Machine-learning estimates, not calculations

ML-estimated r2SCAN+rVV10 predicts that Sb(0001) [R-3m]/TiSi2(001) [Fddd] has a work of separation per unit area of 1 J/m^2.

ML-estimated r2SCAN+rVV10 predicts that Nb2AlC(10-10) [P63/mmc]/W2B(101) [I4/mcm] has a work of separation per unit area of 3.34 J/m^2.

ML-estimated r2SCAN+rVV10 predicts that Au(100) [Fm-3m]/Ti8Se3(001) [C2/m] has a work of separation per unit area of 3.02 J/m^2.

ML-estimated r2SCAN+rVV10 gives VH2(111) [Fm-3m]/Fe2B(001) [I4/mcm] a work of separation per unit area of 4.06 J/m^2.

ML-estimated r2SCAN+rVV10 gives Fm-3m Cu(110) on Pna21 ZnCl2(010) (remark: this method failed a lab check: work of separation) a work of separation per unit area of 1.05 J/m^2.

ML-estimated r2SCAN+rVV10 gives Cu3Au(110) [Pm-3m]/HgCdTe2(100) [P-4m2] [zincblende (110)] (remark: this method failed a lab check: work of separation) a work of separation per unit area of 1.45 J/m^2.

ML-estimated r2SCAN+rVV10 predicts that CuS2(100) [Pa-3]/Al(100) [Fm-3m] has a work of separation per unit area of 1.67 J/m^2.

ML-estimated r2SCAN+rVV10 gives Cr(110) on MgF2(110) (rutile structure) (remark: this method failed a lab check: a work of adhesion's change between two substrates) an interface separation energy of 0.84 J/m^2.

ML-estimated r2SCAN+rVV10 predicts that Bi4Se3(0001) [R-3m]/Bi2O2S(110) [Pnnm] (remark: this method failed a lab check: work of separation) has a work of separation per unit area of 0.32 J/m^2.

ML-estimated r2SCAN+rVV10 gives I41/amd Mo2N(101) on Fm-3m TiC(100) a work of separation per unit area of 3.99 J/m^2.

ML-estimated r2SCAN+rVV10 predicts that I4/mcm Fe2B(101) on Pnma NiGe(001) has a work of separation per unit area of 3.29 J/m^2.

ML-estimated r2SCAN+rVV10 gives the Nb(110)/TiSi-terminated Ti5Si3(10−11) (Mn5Si3 type) interface (remark: this method has passed no lab check, and failed one on pairs that react) an interface separation energy of 3.67 J/m^2.